Machine-learning estimates, not calculations

Compound; Space group; Case; Method; Result
ZB GaAs; -; Li on the Ga sublattice in the first coordination shell of C substituting for As; ML-estimated HSE06; energy gain upon C_As(-1) + Li_Ga(0) + h⁺ → C_As–Li_Ga(0) 0.26 eV
β-Si3N4; -; boron replacing a silicon atom paired with tellurium substituting for nitrogen; ML-predicted HSE06; binding energy of the complex formed via B_Si(-1) + Te_N(+1) → B_Si–Te_N(0) 1.9 eV
crystalline InGaZnO4, with Ga and Zn ordered in rows; -; B on In's site next to W on In's site; ML-predicted HSE06; binding energy associated with B_In(0) + W_In(+2) → B_In–W_In(+2) 0.48 eV
monoclinic HfO2; P21/c; N_O substitutional defect and Lu substituting for Hf side by side; surrogate HSE06; defect-pair binding energy for Lu_Hf(-1) + N_O(-1) → Lu_Hf–N_O(-2) -0.42 eV
MgO; Fm-3m; Be at a Mg site paired with In in place of one Mg atom; ML-predicted HSE06; binding energy (positive if they attract) (between neutral defects) 0.51 eV
diamond-cubic Ge; -; one Zn atom in place of a host Ge atom adjacent to an interstitial Cu atom; ML-HSE06; complex binding energy, Zn_Ge(-2) + Cu_i(+1) → Zn_Ge–Cu_i(-1) 0.77 eV
cassiterite (SnO2); -; Be on Sn's site next to F on O's site; ML-estimated HSE06; binding energy for Be_Sn(+1) + F_O(+1) → Be_Sn–F_O(+2) 0.43 eV
sinoite (Si2N2O); -; N_O-Cu_i complex; ML-predicted HSE06; pair binding energy (N_O(0) + Cu_i(+2) → N_O–Cu_i(+2)) 0.6 eV
CuAu-I ordered InGaAs2; P-4m2; complex of Ti at an In site and substitutional W on the Ga sublattice, an ordered alloy; surrogate HSE06; binding energy (positive if they attract) (Fermi level at the valence band's top) -0.48 eV
3C-GaP; -; Mo on Ga's site next to interstitial Cl; ML-HSE06; binding energy of the complex formed via Mo_Ga(+1) + Cl_i(+1) → Mo_Ga–Cl_i(+2) 0.29 eV
4H-SiC; P63mc; Cl interstitial and the Si monovacancy on neighbouring sites; ML-HSE06; association energy for v_Si(-1) + Cl_i(+1) → v_Si–Cl_i(0) 3.93 eV
diamond (C); -; complex of Bi replacing a C atom and a H atom at an interstitial site; ML-estimated HSE06; defect-pair binding energy for Bi_C(-1) + H_i(0) → Bi_C–H_i(-1) 0.9 eV
cubic BN; -; complex of the Cl_N substitutional defect and the Co_i defect at nearest-neighbour separation; surrogate HSE06; association energy for Cl_N(0) + Co_i(-1) → Cl_N–Co_i(-1) 1.66 eV
corundum (Al2O3); -; substitutional Ca on the Al site immediately neighbouring Te at a site normally held by O; ML-predicted HSE06; energy gain upon Ca_Al(-1) + Te_O(+2) → Ca_Al–Te_O(+1) 1.93 eV
β-Ga2O3; -; Re_Ga-N_i complex; ML-HSE06; binding energy of the pair in charge state -1 0.81 eV
monoclinic ZrO2; -; Si occupying one Zr site as a nearest neighbour of one Mo atom in place of a host Zr atom; ML-estimated HSE06; stabilization energy of the pair in Mo_Zr(+2) + Si_Zr(0) → Mo_Zr–Si_Zr(+2) 0.61 eV
zinc-blende ZnS; F-43m; Cu on Zn's site next to Sc on Zn's site; ML-HSE06; stabilization energy of the pair in Cu_Zn(-1) + Sc_Zn(+1) → Cu_Zn–Sc_Zn(0) 0.55 eV
Hf0.5Zr0.5O2 in hafnia's polar orthorhombic form, with Hf and Zr in alternate (001) planes; -; Ca on Hf's site next to interstitial Cr; estimated HSE06; reaction energy gain for Ca_Hf(-2) + Cr_i(+1) → Ca_Hf–Cr_i(-1) 0.7 eV
zinc-blende SiGe; F-43m; oxygen replacing a germanium atom next to a vacant germanium site, an ordered alloy; surrogate HSE06; fixed-charge binding energy (q = -1) 1.7 eV
wurtzite AlN; P63mc; complex of the Al vacancy and a N interstitial; ML-predicted HSE06; binding energy (positive if they attract) (v_Al(-3) + N_i(-1) → v_Al–N_i(-4)) -0.68 eV
silicon; -; Fe_i interstitial beside a Cu_i interstitial; ML-HSE06; binding energy of the complex formed via Cu_i(+1) + Fe_i(+1) → Cu_i–Fe_i(+2) -0.13 eV
wurtzite GaN; P63mc; complex of a Br_N substitution and phosphorus substituting for nitrogen; estimated HSE06; neutral binding energy 0.13 eV
zinc-blende CdTe; -; nearest-neighbor pair of oxygen on the tellurium site and substitutional molybdenum on the cadmium sublattice; ML-predicted HSE06; binding energy (positive if they attract) (Mo_Cd(0) + O_Te(0) → Mo_Cd–O_Te(0)) 0.23 eV
2H-MoS2; -; nearest-neighbor pair of a Ta atom occupying a Mo site and La at a Mo site; ML-predicted HSE06; pair binding energy at total charge 0 0.55 eV